We used a machine-learned model to estimate what the named method would give for every value below; these are not calculations or measurements. Some random noise has been added.

Note on an interface between CrGe and Si(111) containing a substitutional indium atom (remark: an idealized interface): segregation energy per dopant atom with estimated DFT-r2SCAN is -1.0 eV.
Density functional theory with estimated DFT-r2SCAN puts the interfacial segregation energy (energy at the preferred interface site, taking the semiconductor interior as zero) for an extra nitrogen atom between lattice sites placed at the RuO₂-on-Si(100) interface (remark: an idealized interface) at -3.7 eV.
For substitutional tellurium placed at the Zr₅Pb₃ (relaxed from COD 1522609)-on-Si(100) interface (remark: an idealized interface), estimated DFT-r2SCAN gives the interfacial dopant segregation energy as -2.18 eV.
System: the manganese interstitial located at the Si(100)/a-Tb₂O₃ boundary (remark: an idealized interface; a learned potential made the glass); functional: estimated DFT-r2SCAN; interfacial dopant segregation energy: about -0.4 eV.
The estimated DFT-r2SCAN result for the interface segregation energy of sulfur occupying one Si site at the interface of Si(111) with an overlayer of Pt₂Ge (remark: an idealized interface) is -2.16 eV.
Entry for an interstitial chromium atom at the plane of contact between Ni₂In₃ and Si(100) (remark: an idealized interface): estimated DFT-r2SCAN interface segregation energy (lowest-energy interface site minus semiconductor bulk site) = -1.57 eV.
Method: estimated DFT-r2SCAN; property: energy of segregation (dopant at the optimal interface site minus dopant in the semiconductor); structure: platinum at an interstitial site at the buried interface of Hf₂Cu (relaxed from COD 1524980)-covered Ge(100) (remark: an idealized interface); value: -1.1 eV.
Evaluating the segregation energy per dopant atom for one nickel atom in an interstitial position at the boundary between Si(110) and a film of Cu (remark: an idealized interface) with estimated DFT-r2SCAN gives -1.3 eV.
For the Sn_Si substitutional defect at the plane of contact between Gd (hcp) and SiGe(110) (remark: an idealized interface), the dopant segregation energy (positive if the dopant prefers the semiconductor interior to every interface site) expected from estimated DFT-r2SCAN is about -0.5 eV.
Property: segregation energy per dopant atom; system: interstitial platinum at the buried interface of a-Sc₀.₉Si₀.₁O₁.₅₅-covered Ge(100) (remark: an idealized interface; a learned potential made the glass); estimated DFT-r2SCAN value: -0.93 eV.
Within estimated DFT-r2SCAN, the bulk-to-interface segregation energy for the BaSi/Si(100) interface with gallium on a host lattice site (remark: an idealized interface) comes to about -1.4 eV.
Turning to a single antimony atom replacing Si at the buried interface of Ca-covered Si(111) (remark: an idealized interface), the estimated DFT-r2SCAN bulk-to-interface segregation energy amounts to -0.7 eV.
Applied to antimony on the Ge sublattice sitting between the Mo₃Si film and the Ge(111) surface (remark: an idealized interface), estimated DFT-r2SCAN gives the dopant segregation energy (positive if the dopant prefers the semiconductor interior to every interface site) as about -0.8 eV.
Entry for the Mg (hcp)/Si(100) heterointerface hosting bismuth on the Si sublattice (remark: an idealized interface): estimated DFT-r2SCAN minimum segregation energy (interface minus semiconductor interior, at the most favourable site) = -1.52 eV.
When aluminum substituting for Si at the interface that Si(110) forms with PtSn₄ (remark: an idealized interface) is treated with estimated DFT-r2SCAN, the interface segregation energy is -1.7 eV.
With exchange and correlation described by estimated DFT-r2SCAN, the segregation energy (best interface site versus semiconductor bulk, negative values favour pile-up) for the PtSn (relaxed from COD 1539840)/Si(110) interface with an interstitial zinc atom (remark: an idealized interface) is about -2.2 eV.
